Estimated by a model fitted to DFT

Compound & Theory & Remark & Work of separation [J m-2] \\
\hline
Pb (001)/C (001) (diamond structure) interface & ML-predicted r2SCAN+rVV10 & this method failed its lab check & 1.25 \\
P4/nmm PrOCl(001) on I4/mmm CaO2(001) & ML-predicted r2SCAN+rVV10 & - & 0.28 \\
I4/mmm Pa(101) on R-3c Ga2O3(10-11) & ML-predicted r2SCAN+rVV10 & this method failed a lab check: work of separation & 4.03 \\
Li₃Sb (110) grown on CeO₂ (110) & ML-predicted r2SCAN+rVV10 & - & 1.58 \\
In (101) grown on ZrSi (001) & ML-predicted r2SCAN+rVV10 & - & 1.64 \\
P63/mmc Ti3SiC2(0001) on Fm-3m Ir(111) & ML-predicted r2SCAN+rVV10 & - & 6.12 \\
Cu₂SnTe₃ (010) grown on Ni₃Si (110) & ML-predicted r2SCAN+rVV10 & - & 2.4 \\
Ti₃Al (0001) grown on β-Co (100) & ML-predicted r2SCAN+rVV10 & - & 5.22 \\
TaB₂ (101̄2) grown on SiC (100) [F4̄3m] & ML-predicted r2SCAN+rVV10 & this method failed a lab check: work of separation & 4.9 \\
La (111)/MgF₂ (101) (rutile structure) interface & ML-predicted r2SCAN+rVV10 & this method failed a lab check: a work of adhesion's change between two substrates & 0.73 \\
TiAl₃ (101) grown on Na₂Se (110) & ML-predicted r2SCAN+rVV10 & this method failed a lab check: work of separation & 0.92 \\
FeRh (110) grown on InP (110) & ML-predicted r2SCAN+rVV10 & this method failed a lab check: work of separation & 2.08 \\
Pm-3m HoRh(110) on P63/mmc Co(10-10) & ML-predicted r2SCAN+rVV10 & - & 3.36 \\
BAs (111)B grown on RbHoO₂ (0001) & ML-predicted r2SCAN+rVV10 & - & 0.53 \\
TmTl (111) grown on body-centered cubic W (100) & ML-predicted r2SCAN+rVV10 & - & 3.24 \\
NiAl (111) grown on LaMg₂ (111) & ML-predicted r2SCAN+rVV10 & - & 3.05 \\
Fm-3m ZrB12(100) on Pnma Cr3C(011) & ML-predicted r2SCAN+rVV10 & - & 5.11 \\
P42/mnm FeF2(001) on R-3 MgPSe3(0001) & ML-predicted r2SCAN+rVV10 & - & 0.41 \\
trigonal Si₃N₄ (101̄0) grown on PtP₂ (110) & ML-predicted r2SCAN+rVV10 & - & 1.92 \\
ScNi₂ (100) grown on Lu₂Ti₂O₇ (100) & ML-predicted r2SCAN+rVV10 & this method failed a lab check: work of separation & 2.75 \\
TiB₂ (101̄2) grown on CoPt (001) & ML-predicted r2SCAN+rVV10 & - & 4.59 \\
P4/mbm Mo3B2(201) on Im-3m Cr(110) & ML-predicted r2SCAN+rVV10 & - & 5.06 \\
Fm-3m ErSb(100) on I-42d AgGaSe2(101) & ML-predicted r2SCAN+rVV10 & this method failed a lab check: work of separation & 0.77 \\
Ni (110) grown on CdGeAs₂ (110) & ML-predicted r2SCAN+rVV10 & this method failed a lab check: work of separation & 2.7 \\
NiSi (011) grown on Cu₃Ge (001) & ML-predicted r2SCAN+rVV10 & - & 2.51 \\
Ta₂C (101̄0) grown on In (101) & ML-predicted r2SCAN+rVV10 & - & 3 \\
Hf₃Te₂ (001) grown on Ar (111) & ML-predicted r2SCAN+rVV10 & this method failed a lab check: work of separation & 0.15 \\
Cu₂SnTe₃ (101) grown on TaIrTe₄ (001) & ML-predicted r2SCAN+rVV10 & - & 0.43 \\
rock-salt NbN (100) grown on Ti₈C₅ (011̄2) & ML-predicted r2SCAN+rVV10 & - & 4.27 \\
YB₂ (101̄1) grown on Zn₂PN₃ (100) & ML-predicted r2SCAN+rVV10 & this method failed a lab check: work of separation & 1.71 \\
Al (111)/Ta₂Si (101) (CuAl2 structure) interface & ML-predicted r2SCAN+rVV10 & this method has passed no lab check, and failed one on pairs that react & 3.15 \\
Nb (100) grown on Pm (0001) & ML-predicted r2SCAN+rVV10 & - & 2.9 \\